Approximate values from a learned model.

ML-r2SCAN shifted to the HSE06 gap run on Na2Er2B2WO10 (space group P-1, #2) (remark: 4f levels left out) finished: estimated onset energy in excess of the band gap Eg = 0.136 eV
ML-r2SCAN shifted to the HSE06 gap with spin–orbit coupling run on Cs3Al2Bi3 (space group Cmcm, #63) finished: estimated onset energy in excess of the band gap Eg = 0.143 eV
ML-r2SCAN shifted to the HSE06 gap with spin–orbit coupling run on K2Rb7Na7Tl7AsP7 (space group P2, #3) finished: estimated onset energy in excess of the band gap Eg = 0.161 eV
ML-r2SCAN shifted to the HSE06 gap run on AgSr3VO6 (space group R-3c, #167) finished: estimated onset energy in excess of the band gap Eg = 0.104 eV
ML-r2SCAN+rVV10 shifted to the HSE06 gap run on Rb3AsSe16 (space group Fd-3, #203) finished: estimated onset energy in excess of the band gap Eg = 0.092 eV
ML-r2SCAN+rVV10 shifted to the HSE06 gap run on C2B9ClFeN3O3S (space group P-1, #2) finished: estimated onset energy in excess of the band gap Eg = 0.154 eV
ML-r2SCAN+U shifted to the HSE06 gap run on Cs2CeCo2O6 (space group R-3m, #166) finished: estimated onset energy in excess of the band gap Eg = 0.151 eV
ML-r2SCAN shifted to the HSE06 gap run on RbKHgO2 (space group I4mm) finished: estimated onset energy in excess of the band gap Eg = 0.630 eV
ML-r2SCAN+U shifted to the HSE06 gap run on CsAlCaF6 (space group P1, #1) finished: estimated onset energy in excess of the band gap Eg = 0.298 eV
ML-r2SCAN+rVV10 shifted to the HSE06 gap run on SrCaMgZn3Se8 (space group P2/m, #10) finished: estimated onset energy in excess of the band gap Eg = 0.425 eV
ML-r2SCAN+rVV10 shifted to the HSE06 gap run on Ba2PuBr6 (space group C2/m) finished: estimated onset energy in excess of the band gap Eg = 0.078 eV
ML-r2SCAN shifted to the HSE06 gap run on Li3OBr (space group Pm-3m, #221) finished: estimated onset energy in excess of the band gap Eg = 0.100 eV
ML-r2SCAN shifted to the HSE06 gap run on CsAmHBrO2 (space group P21/m) finished: estimated onset energy in excess of the band gap Eg = 0.056 eV
ML-r2SCAN shifted to the HSE06 gap run on Nd4Ti2SO13 (space group P6_3/m, #176) (remark: 4f levels left out) finished: estimated onset energy in excess of the band gap Eg = 0.134 eV
ML-r2SCAN+rVV10 shifted to the HSE06 gap run on La5AgS8 (space group I-4, #82) finished: estimated onset energy in excess of the band gap Eg = 0.399 eV
ML-r2SCAN+rVV10 shifted to the HSE06 gap run on C4H4O4Sn (space group P2_1/c, #14) finished: estimated onset energy in excess of the band gap Eg = 0.091 eV
ML-r2SCAN shifted to the HSE06 gap with spin–orbit coupling run on Rb3BiV2O8 (space group P-3m1, #164) finished: estimated onset energy in excess of the band gap Eg = 0.036 eV
ML-r2SCAN+rVV10 shifted to the HSE06 gap run on FrCs2K3Si3Se6S3 (space group C2/m, #12) finished: estimated onset energy in excess of the band gap Eg = 0.405 eV
ML-r2SCAN shifted to the HSE06 gap run on Sr2V2O7 (space group Cmc2_1, #36) finished: estimated onset energy in excess of the band gap Eg = 0.255 eV
ML-r2SCAN shifted to the HSE06 gap run on Li3Al4(PO4)2F9 (space group Pca21) finished: estimated onset energy in excess of the band gap Eg = 1.064 eV
ML-r2SCAN shifted to the HSE06 gap with spin–orbit coupling run on KLaSeS (space group R-3m, #166) finished: estimated onset energy in excess of the band gap Eg = 0.315 eV
ML-r2SCAN+U shifted to the HSE06 gap run on Ba3MoTa2O9 (space group C2/m, #12) finished: estimated onset energy in excess of the band gap Eg = 0.928 eV
ML-r2SCAN shifted to the HSE06 gap run on Li2MnSiTe4 (space group P3_1, #144) finished: estimated onset energy in excess of the band gap Eg = 0.201 eV
ML-r2SCAN+rVV10 shifted to the HSE06 gap run on Rb4GeS4 (space group P4_2/nmc, #137) finished: estimated onset energy in excess of the band gap Eg = 0.255 eV
ML-r2SCAN+rVV10 shifted to the HSE06 gap run on BaSiSe3 (space group C2/m, #12) finished: estimated onset energy in excess of the band gap Eg = 0.363 eV
ML-r2SCAN shifted to the HSE06 gap run on TlMg15ScSi7O32 (space group Cm, #8) finished: estimated onset energy in excess of the band gap Eg = 0.200 eV
ML-r2SCAN shifted to the HSE06 gap run on Sc2CHF (space group R-3m, #166) finished: estimated onset energy in excess of the band gap Eg = 0.639 eV
ML-r2SCAN+U shifted to the HSE06 gap run on CaMnW2O8 (space group I-4m2, #119) finished: estimated onset energy in excess of the band gap Eg = 0.350 eV
ML-r2SCAN+U shifted to the HSE06 gap run on TmNiO3 perovskite (space group P2_1/c, #14) (remark: 4f levels left out) finished: estimated onset energy in excess of the band gap Eg = 0.203 eV
ML-r2SCAN+U shifted to the HSE06 gap run on InPr2VO6 (space group C2/c, #15) (remark: 4f levels left out) finished: estimated onset energy in excess of the band gap Eg = 0.227 eV
ML-r2SCAN shifted to the HSE06 gap run on Zn4Y2O7 (space group P63/mmc) finished: estimated onset energy in excess of the band gap Eg = 0.052 eV
ML-r2SCAN+U shifted to the HSE06 gap run on CNbO4 (space group Cm) finished: estimated onset energy in excess of the band gap Eg = 0.203 eV